Surrogate-model predictions

Crystal; Theory; Remark; Interface separation energy [J/m^2]
Cmcm SrSn(010) on P4/mmm MnIr(110); estimated r2SCAN+rVV10; -; 1.9
ZrRu(110) (Pm-3m)/Ti(10-10) (P63/mmc) interface; estimated r2SCAN+rVV10; -; 4.2
YSi(010) (Cmcm)/GaAs(110) (F-43m) interface; estimated r2SCAN+rVV10; this method failed a lab check: work of separation; 1.4
MgPd(100) (Pm-3m)/BaHBr(001) (P4/nmm) interface; estimated r2SCAN+rVV10; this method failed a lab check: work of separation; 0.7
SrSn2As2(0001) (R-3m)/Ni2Si(001) (Pnma) interface; estimated r2SCAN+rVV10; -; 1.6
LaAlO3(110) (Pm-3m)/K2Pt(111) (Fm-3m) interface; estimated r2SCAN+rVV10; -; 0.4
Sb2Se3(101) (Pnma)/LaOF(001) (P4/nmm) interface; estimated r2SCAN+rVV10; -; 0.5
Be(10-11) (P63/mmc)/TiRu(100) (Pm-3m) interface; estimated r2SCAN+rVV10; -; 4.4
ZnSnAs2(100) (I-42d)/Sb2AsS2(20-1) (C2/m) interface; estimated r2SCAN+rVV10; -; 0.6
Zn2PN3(100) (Cmc21)/BN(110) (F-43m) interface; estimated r2SCAN+rVV10; -; 0.7
Nb3Te(110) (Pm-3n)/SrIn2P2(0001) (P63/mmc) interface; estimated r2SCAN+rVV10; this method failed a lab check: work of separation; 3
Pm-3m Cu3Au(100) on Pm-3m YAg(100); estimated r2SCAN+rVV10; -; 3.4
TaS2(0001) (P63/mmc)/GaSb(111)B (F-43m) interface; estimated r2SCAN+rVV10; this method failed a lab check: work of separation; 0.6
LaMg3(111) (Fm-3m)/CoGa(111) (Pm-3m) interface; estimated r2SCAN+rVV10; -; 3.4
PdCoO2(0001) (R-3m)/ZnWO4(010) (P2/c) interface; estimated r2SCAN+rVV10; this method failed a lab check: work of separation; 1.7
Ag(111) (Fm-3m)/Nb3Si(100) (P42/n) interface; estimated r2SCAN+rVV10; -; 2.4